However they are worded, all statements below give machine-learned estimates of the named method's results, not calculations or measurements. Some random noise has been added.

What does ML-r2SCAN meta-GGA give for the interfacial segregation energy of the Ta interstitial placed at the PdCoO<sub>2</sub>-on-silicon (111) interface (remark: an idealized interface)? about -1.9 eV.
Going by ML-HSE06 hybrid DFT, the trap binding energy (last interstitial only, all species neutral, positive if trapped) for interstitial W added to a single As2V defect in diamond-cubic germanium should be 3.0 eV.
Method: ML-r2SCAN meta-GGA; property: segregation energy (dopant energy at the best interface site minus that inside the semiconductor); structure: B at an interstitial site at the buried interface of vanadium disilicide (CrSi2 type)-covered germanium (001) (remark: an idealized interface); value: -3.6 eV.
At the ML-HSE06 hybrid DFT level, the binding energy (positive if they attract) (between neutral defects) for the S_i-Nb_Ge complex in diamond-cubic Ge (#227) is 1.73 eV.
In the ML-HSE06 hybrid DFT description of the Sc_i-Ca_Zr associate in monoclinic ZrO2 (P2_1/c), the binding energy (positive if they attract) (between neutral defects) is 6.7 eV.
The ML-HSE06 hybrid DFT value of the binding energy of the complex for neutral pair from neutral constituents (positive means attraction) for a gold interstitial paired with selenium on the oxygen site (Au_{i}–Se_{O}) in cassiterite (stannic oxide) is about 0.99 eV.
For reference, the ML-HSE06 hybrid DFT interstitial detachment energy (cost of moving the added interstitial far from the cluster, all species neutral) for a vacant site bordered by three C in substitutional positions in diamond-cubic germanium after capturing the Pd interstitial is 2.84 eV.
With exchange and correlation described by ML-HSE06 hybrid DFT, the binding energy (positive if they attract) (between neutral defects) for In on the Si site complexed with Ru at an interstitial site (In$_{\mathrm{Si}}$–Ru$_{\mathrm{i}}$) in zinc-blende SiGe (F-43m, no. 216, alloy with ordered site occupancy) is 1.28 eV.
The value we adopt for the ML-r2SCAN meta-GGA relaxed separation work (lower of the values for leaving the impurity on the film or on the substrate) of a film of nickel (001) on SrO-ended strontium titanate (001) with N at 1/4 monolayer coverage at the interface (remark: not checked against measurements) is 0.6 J m⁻².
Checked the ML-r2SCAN meta-GGA solute segregation energy (energy with the dopant at its preferred interface site less that with it in the semiconductor) for the a-Al<sub>2</sub>Si<sub>2</sub>O<sub>7</sub>/germanium (001) interface with the C-on-Ge substitution (remark: an idealized interface; a learned potential made the glass) and got -0.48 eV.
Result for Mg on Si's site next to interstitial C in zinc-blende SiGe (F-43m, an ordered alloy), ML-HSE06 hybrid DFT level, binding energy for neutral defects (isolated defects minus complex): 1.2 eV.
Here the segregation energy for the Fe interstitial sitting between the a-Zr<sub>0.9</sub>Al<sub>0.1</sub>O<sub>1.95</sub> film and the silicon (001) surface (remark: an idealized interface; a learned potential made the glass) is given by ML-r2SCAN meta-GGA as 0.2 eV.
For the segregation energy per atom (most stable interface position minus a position inside the semiconductor) of one B atom in place of a host Si atom where Nb<sub>3</sub>Rh meets silicon (110) (remark: an idealized interface), ML-r2SCAN meta-GGA yields -1.4 eV.
The ML-HSE06 hybrid DFT number for the binding energy (isolated defects minus complex) for neutral pair from neutral constituents of the Cu-Y pair ($\mathrm{Cu_{Si}}$–$\mathrm{Y_{Ge}}$) in zincblende Si$_{0.5}$Ge$_{0.5}$ (modeled as an ordered alloy) is 2.2 eV.
For the E_bind for neutral defects (positive = bound) for interstitial Ag next to interstitial Al in zinc-blende SiGe (F-43m, an ordered alloy), the ML-HSE06 hybrid DFT value is about 0.7 eV.
